Surrogate-model predictions for known or invented materials (not simulated directly):

Crystal & Symmetry & System & Theory & Lattice heat conductivity [W/mK] \\
\hline
Ba$_{2}$CaCr$_{2}$O$_{9}$Sr & Pm & for T = 300 K & ML-r2SCAN+U & 0.99 \\